Neural-network predictions for real and hypothetical materials.

1. β-Al0.75In0.5Ga0.75O3/β-In0.5Ga1.5O3, pseudomorphic on β-Ga2O3(001): an ML model of a dielectric-dependent hybrid + SOC (remark: this method failed a lab check) CBO (β-In0.5Ga1.5O3 − β-Al0.75In0.5Ga0.75O3) -0.37 eV